Values estimated by a neural network for possibly hypothetical materials (not simulated directly):

Compound, Space group, Functional, Remark, Maximum zone-center phonon frequency (no LO-TO splitting) [cm⁻¹]
La2CuScO6, P21/c, ML-r²SCAN+U+rVV10, without LO-TO splitting, 660
Cd8Ge7O24Zr, #146, ML-r²SCANh, without LO-TO splitting, 775
C29H29NO8S2, #1, ML-r²SCAN+rVV10, without LO-TO splitting, 3207
GeMn2O6, #9, ML-r2SCAN meta-GGA, without LO-TO splitting, 790
Al3Ge4LuS7Se3, #15, ML-r²SCANh, without LO-TO splitting, 474
Ba2GeRh, #160, ML-r2SCAN meta-GGA, without LO-TO splitting, 208
CaK2MgO11Si4, #2, ML-r2SCAN meta-GGA, without LO-TO splitting, 1121
BiCdS4Sc, #126, ML-r2SCAN meta-GGA, without LO-TO splitting, 345
HILi2O, #62, ML-r2SCAN meta-GGA, without LO-TO splitting, 3671
SrCaCl4O12, P21, ML-r2SCAN meta-GGA, without LO-TO splitting, 1089
Au3HfN4, Pnma, ML-r²SCAN+rVV10, without LO-TO splitting, 1017
SbB3O6, P63, ML-r2SCAN meta-GGA, without LO-TO splitting, 1407